Li5SbO5 in C2/m, (010) surface, from the bulk band edges; ML-r2SCAN; electron affinity χ: 2.21 eV
ytterbium copper tungsten oxide YbCuW2O8 in P2/c, no. 13; ML-r²SCAN+U; J_s: 0.072 T